A fitted model's guesses (not simulated directly):

Mg3YFeO6 (R-3c) by ML-r²SCAN+U (remark: without LO-TO splitting) => highest phonon wavenumber at q = 0 (without LO–TO splitting) 666 cm⁻¹
Ca$_4$Mg$_3$Al$_2$Bi$_6$Pd$_5$ (Pmmm) by ML-r²SCAN+rVV10 => bulk elastic modulus 63 GPa
BaZrO$_3$(100) contacted by LiPd(0001) by ML-r²SCAN+rVV10 with HSE06 band edges (remark: this method failed a lab check) => φ$_{Bn}$ 0.74 eV
a-B$_2$O$_3$-In$_2$O$_3$ (molar ratio 90:10) by ML-r²SCAN with HSE06's shift (remark: a learned potential made the glass; this method failed a lab check) => estimated Tauc gap 5.94 eV
ZnMgSe$_2$ (I$\bar{4}$2d) by ML-HSEsol => static dielectric constant 7.7
Ta$_2$Nb$_3$MoC$_6$ (C2/m) by ML-r2SCAN => estimated bandgap 0.00 eV
distrontium diborate (Sr$_2$B$_2$O$_5$) (P2$_1$/c), at 300 kelvin by ML-r2SCAN => κ$_{lat}$ without phonon-isotope scattering 2.40 W/(m K)
MgCu$_2$Ge (I4$_1$/amd) by ML-r2SCAN => electrical resistivity at 300 K 11.8 uOhm cm